Machine-learning estimates, not calculations

- cubic GaAs, Ba on the Ga sublattice with an interstitial Li atom as its nearest neighbour: estimated HSE06 E_B (neutral) 1.57 eV
- hexagonal La2O3, single Fe atom replacing La as a nearest neighbour of substitutional C on the La site: estimated HSE06 binding energy of the complex formed via C_La(-5) + Fe_La(-1) → C_La–Fe_La(-6) 0.24 eV
- polar orthorhombic HfO2, Ta at a site normally held by Hf directly beside substitutional Ag on the Hf site: ML-HSE06 binding energy for Ag_Hf(0) + Ta_Hf(+1) → Ag_Hf–Ta_Hf(+1) 0.27 eV
- 2H-WSe2, Mn interstitial immediately neighbouring one Ti atom in place of a host W atom: ML-estimated HSE06 binding energy, neutral complex from neutral partners 3.2 eV
- cubic In2O3, one Lu atom in place of a host In atom next to a single La atom replacing In: ML-predicted HSE06 binding energy for all-neutral constituents 0.03 eV
- wurtzite ZnO in P63mc, substitutional Sn on the Zn sublattice next to a Li interstitial: ML-predicted HSE06 binding energy (positive if they attract) (Sn_Zn(+2) + Li_i(+1) → Sn_Zn–Li_i(+3)) -0.95 eV
- diamond, nearest-neighbor pair of a K interstitial and substitutional Mg on the C sublattice: ML-HSE06 binding energy (Fermi level at the conduction band's bottom) 3.24 eV
- alpha-Al2O3 in R-3c, B_Al-Cu_Al pair: ML-estimated HSE06 association energy for B_Al(0) + Cu_Al(-1) → B_Al–Cu_Al(-1) 0.49 eV
- wurtzite AlN, substitutional Sr on the Al site as a nearest neighbour of the Mo-on-Al substitution: surrogate HSE06 stabilization energy of the pair in Mo_Al(+3) + Sr_Al(0) → Mo_Al–Sr_Al(+3) 0.42 eV
- Hf0.5Zr0.5O2 in hafnia's polar orthorhombic form, with Hf and Zr in alternate (001) planes, substitutional Si on the Hf site adjacent to a single Be interstitial: ML-estimated HSE06 binding energy of the neutral pair 1.66 eV
- bixbyite Y2O3, one S atom in place of a host O atom paired with the H interstitial at nearest-neighbour distance: estimated HSE06 binding energy associated with S_O(+4) + H_i(+1) → S_O–H_i(+5) -0.92 eV
- wurtzite GaN in P63mc, nearest-neighbor pair of a nitrogen vacancy and strontium on the gallium site: ML-estimated HSE06 binding energy, neutral complex from neutral partners 4.13 eV
- argutite (GeO2), first-neighbour pair formed by Ti substituting for Ge and substitutional F on the O site: ML-predicted HSE06 binding energy (attraction positive) for F_O(+1) + Ti_Ge(0) → F_O–Ti_Ge(+1) 0.12 eV
- sphalerite (ZnS), Sn replacing a Zn atom beside a N atom occupying a S site: ML-predicted HSE06 binding energy, neutral complex from neutral partners 2.71 eV
- c-Si, Cl on Si's site next to Sn on Si's site: ML-predicted HSE06 binding energy of the pair in charge state +2 0.5 eV
- InGaZnO4 in P2/m, B on Ga's site next to Be on Zn's site, an ordered alloy: ML-predicted HSE06 fixed-charge binding energy (q = +1) 0.23 eV
- sinoite (Si2N2O), Ti_Si-W_Si pair: estimated HSE06 binding energy (attraction positive) for Ti_Si(-1) + W_Si(0) → Ti_Si–W_Si(-1) 0.46 eV
- anatase TiO2, complex of magnesium at a titanium site and niobium substituting for titanium: ML-predicted HSE06 charge-conserving binding energy for Mg_Ti(0) + Nb_Ti(+1) → Mg_Ti–Nb_Ti(+1) 0.12 eV
- CaF2 in Fm-3m, Cl_F-Cu_i complex: ML-predicted HSE06 binding energy (positive if they attract) (Cl_F(0) + Cu_i(-1) → Cl_F–Cu_i(-1)) 0.61 eV
- Cu2O in Pn-3m, 1NN complex of interstitial C with a vacancy left by a missing O atom: ML-estimated HSE06 binding energy (positive if they attract) (v_O(0) + C_i(0) → v_O–C_i(0)) 1.07 eV
- In0.5Ga0.5As, with In and Ga in alternate (001) planes (the real alloy is mostly random), complex of La at an In site and Zr replacing a Ga atom: ML-estimated HSE06 E_B (neutral) 0 eV
- monoclinic ZrO2, single Sn atom replacing Zr paired with Si on the Zr sublattice at nearest-neighbour distance: estimated HSE06 fixed-charge binding energy (q = 0) 0.31 eV
- α-quartz SiO2 in P3221, aluminum in place of one silicon atom next to substitutional nitrogen on the oxygen sublattice: ML-HSE06 pair binding energy for a Fermi level at mid-gap -0.3 eV
- zinc-blende GaP, Mn on Ga's site next to Se on P's site: ML-HSE06 pair binding energy for a Fermi level at mid-gap 0.72 eV
- diamond-cubic Ge in Fd-3m, In on the Ge site next to Zn on the Ge site: ML-HSE06 association energy for In_Ge(-1) + Zn_Ge(-2) + 2 h⁺ → In_Ge–Zn_Ge(-1) 0.06 eV
- SiGe, ordered as zinc blende (the real alloy is random), substitutional Al on the Ge site paired with one O atom in an interstitial position at nearest-neighbour distance: estimated HSE06 energy gain upon Al_Ge(-1) + O_i(0) → Al_Ge–O_i(-1) 0.54 eV
- 3C-SiC, Ge on the C site beside B replacing a Si atom: estimated HSE06 Fermi-level-dependent binding energy at the valence band's top 2.06 eV
- zinc-blende ZnTe, vacancy of Te next to a vacancy of Zn: ML-estimated HSE06 complex binding energy with E_F at mid-gap 1.6 eV
- litharge-type SnO, complex of Li on the Sn site and Mg substituting for Sn: ML-estimated HSE06 binding energy of the neutral pair 0.16 eV
- rock-salt MgO, single Ti atom replacing Mg paired with a single Cu interstitial at nearest-neighbour distance: ML-estimated HSE06 complex binding energy with E_F at the valence band's top -1.81 eV
- bulk hexagonal BN, complex of substitutional N on the B site and Fe at an interstitial site at nearest-neighbour separation: surrogate HSE06 binding energy (positive if they attract) (N_B(0) + Fe_i(+1) → N_B–Fe_i(+1)) 1.82 eV
- cubic Sc2O3, nearest-neighbour pair of the Al_Sc substitutional defect and the Cu_i defect: ML-HSE06 association energy for Al_Sc(0) + Cu_i(+1) → Al_Sc–Cu_i(+1) 0.54 eV